Predictions of a model fitted to DFT for known or invented materials:

Q: What does ML-r²SCAN with HSE06 band edges give for a Sb-for-Se substitution in stannite CuInSe<sub>4</sub>Zn<sub>2</sub> (remark: further charges may be stable)?
A: The acceptor level (0/1-) above E<sub>v</sub> is 0.7 eV.

Q: What does ML-DFT-HSE06 give for a N-for-Te substitution in Cd<sub>5</sub>S<sub>4</sub>Te in I-4m2 (remark: further charges may be stable)?
A: The acceptor level (0/1-) above E<sub>v</sub> is 0.2 eV.

Task: estimate the ML-r²SCAN+rVV10 with HSE06 band edges result for a Se-for-As substitution in As<sub>3</sub>Ge<sub>3</sub>Rb in Pnma (remark: further charges may be stable).
Answer: acceptor level (0/1-) above E<sub>v</sub> 1.0 eV

Task: estimate the ML-r²SCAN with HSE06 band edges result for a F-for-O substitution in Cs<sub>3</sub>IO<sub>5</sub> in Cmcm (remark: further charges may be stable).
Answer: acceptor level (0/1-) above E<sub>v</sub> 2.4 eV

Task: estimate the ML-r²SCAN with HSE06 band edges result for the Cr self-interstitial in CrH<sub>6</sub>K<sub>2</sub>Na in R-3m (remark: further charges may be stable).
Answer: acceptor level (0/1-) above E<sub>v</sub> 3.9 eV

Q: What does ML-DFT-HSE06 give for Mg on Ga's site in GaAlN2 in Pmc21 (remark: further charges may be stable)?
A: The acceptor level (0/1-) above E<sub>v</sub> is 0.5 eV.

Q: What does ML-DFT-HSE06 give for interstitial Au in Rb3AuSi4 in Pmmn (remark: further charges may be stable)?
A: The acceptor level (0/1-) above E<sub>v</sub> is 1.3 eV.

Q: What does ML-r²SCAN+rVV10 with HSE06 band edges give for a C-for-P substitution in CuIn<sub>3</sub>P<sub>2</sub>Te<sub>2</sub> in P-4m2 (remark: further charges may be stable)?
A: The acceptor level (0/1-) above E<sub>v</sub> is 0.0 eV.

Task: estimate the ML-DD-RSH-CAM result for a Li-for-Zn substitution in SeTeZn<sub>2</sub> in P3m1 (remark: further charges may be stable).
Answer: acceptor level (0/1-) above E<sub>v</sub> 0.1 eV

Q: What does ML-r²SCAN with HSE06 band edges give for Sb on Y's site in Y2SiO5 in P21/c (remark: further charges may be stable)?
A: The acceptor level (0/1-) above E<sub>v</sub> is 4.8 eV.

Task: estimate the ML-DFT-HSE06 result for antisite Zn on the Ca sublattice in CaO<sub>4</sub>Zn<sub>3</sub> in Pmn2<sub>1</sub> (remark: further charges may be stable).
Answer: acceptor level (0/1-) above E<sub>v</sub> 3.6 eV

Task: estimate the ML-DD-RSH-CAM result for Sr on Nd's site in Pb2NdAl3O8 in Pn-3m (remark: further charges may be stable; 4f levels left out).
Answer: acceptor level (0/1-) above E<sub>v</sub> 1.5 eV

Task: estimate the ML-r²SCAN+rVV10 with HSE06 band edges result for a W-for-Nb substitution in Cu<sub>3</sub>NbS<sub>2</sub>Se<sub>2</sub> in Cmm2 (remark: further charges may be stable).
Answer: acceptor level (0/1-) above E<sub>v</sub> 2.3 eV

Q: What does ML-r²SCAN with HSE06 band edges give for the H interstitial in CuOSeY in P4/nmm (remark: further charges may be stable)?
A: The acceptor level (0/1-) above E<sub>v</sub> is 1.2 eV.

Task: estimate the ML-r²SCAN with HSE06 band edges result for a Sr-for-O substitution in MgO<sub>3</sub>Si in R-3 (remark: further charges may be stable).
Answer: acceptor level (0/1-) above E<sub>v</sub> 6.2 eV

Task: estimate the ML-r²SCAN+rVV10 with HSE06 band edges result for O on F's site in C12H12F6N4Si in P-1 (remark: further charges may be stable).
Answer: acceptor level (0/1-) above E<sub>v</sub> 1.5 eV

Q: What does ML-DD-RSH-CAM give for a Dy-for-Li substitution in alpha-GaLiO<sub>4</sub>Si (remark: further charges may be stable; 4f levels left out)?
A: The acceptor level (0/1-) above E<sub>v</sub> is 7.9 eV.

Task: estimate the ML-r²SCAN with HSE06 band edges result for Li on Be's site in BeO in P63mc (remark: further charges may be stable).
Answer: acceptor level (0/1-) above E<sub>v</sub> 1.8 eV

Q: What does ML-DFT-HSE06 give for a C-for-Sb substitution in GaPt<sub>2</sub>SbZr<sub>2</sub> in I-42d (remark: further charges may be stable)?
A: The acceptor level (0/1-) above E<sub>v</sub> is 0.3 eV.

Q: What does ML-r²SCAN with HSE06 band edges give for a W-for-K substitution in Cr<sub>6</sub>KO<sub>8</sub>Rb<sub>2</sub>Se<sub>16</sub>Tb<sub>3</sub> in P2<sub>1</sub>2<sub>1</sub>2<sub>1</sub> (remark: further charges may be stable; 4f levels left out)?
A: The acceptor level (0/1-) above E<sub>v</sub> is 1.7 eV.

Q: What does ML-r²SCAN+rVV10 with HSE06 band edges give for the As self-interstitial in AsBiO<sub>3</sub> in P2<sub>1</sub>/c (remark: further charges may be stable)?
A: The acceptor level (0/1-) above E<sub>v</sub> is 2.4 eV.

Task: estimate the ML-DFT-HSE06 result for C on P's site in AgIn3P2Se2 in P-4m2 (remark: further charges may be stable).
Answer: acceptor level (0/1-) above E<sub>v</sub> 0.1 eV

Q: What does ML-DFT-HSE06 give for Te vacancy in AlSiTe in P-3m1 (remark: further charges may be stable)?
A: The acceptor level (0/1-) above E<sub>v</sub> is 0.8 eV.

Task: estimate the ML-r²SCAN+rVV10 with HSE06 band edges result for N on Se's site in NiAg2SnSeS3 in P1 (remark: further charges may be stable).
Answer: acceptor level (0/1-) above E<sub>v</sub> 0.5 eV